Approximate values from a learned model for real and hypothetical materials (not simulated directly)

ML-r2SCAN+rVV10 run on Cu3Au(111)/ZrN(001) stack (remark: this method failed a lab check) finished: ideal work of separation (W_sep) = 2.39 J m⁻²
ML-r2SCAN+rVV10 run on Ni(111)/NaF(001) stack (remark: this method failed a lab check) finished: ideal work of separation (W_sep) = 0.42 J m⁻²
ML-r2SCAN+rVV10 run on Os(0001)/TaC(110) stack (remark: this method failed a lab check) finished: ideal work of separation (W_sep) = 5.26 J m⁻²
ML-r2SCAN+rVV10 run on Pt(111)/Al-terminated Ti3AlC2(0001) stack (remark: this method failed a lab check) finished: ideal work of separation (W_sep) = 4.85 J m⁻²
ML-r2SCAN+rVV10 run on Cu(001)/Mo2C(101) stack (remark: this method failed a lab check) finished: ideal work of separation (W_sep) = 3.38 J m⁻²
ML-r2SCAN+rVV10 run on Cu3Au(111)/NbN(001) stack (remark: this method failed a lab check) finished: ideal work of separation (W_sep) = 2.05 J m⁻²
ML-r2SCAN+rVV10 run on CuAu(101) on Nb2O5(111) (B-type pentoxide structure) (remark: this method failed a lab check) finished: ideal work of separation (W_sep) = 0.73 J m⁻²
ML-r2SCAN+rVV10 run on Cu(111)/LiGaO2(010) stack (remark: this method failed a lab check) finished: ideal work of separation (W_sep) = 1.25 J m⁻²
ML-r2SCAN+rVV10 run on Fe(110)/La2SiO5(100) stack (remark: this method failed a lab check) finished: ideal work of separation (W_sep) = 1.30 J m⁻²
ML-r2SCAN+rVV10 run on K(110)/Li3PO4(010) stack (remark: this method failed a lab check) finished: ideal work of separation (W_sep) = 0.19 J m⁻²
ML-r2SCAN+rVV10 run on W(110)/RuO2(100) stack (remark: this method failed a lab check) finished: ideal work of separation (W_sep) = 4.52 J m⁻²
ML-r2SCAN+rVV10 run on Tl(0001)/BAs(110) stack (remark: this method failed a lab check) finished: ideal work of separation (W_sep) = 0.88 J m⁻²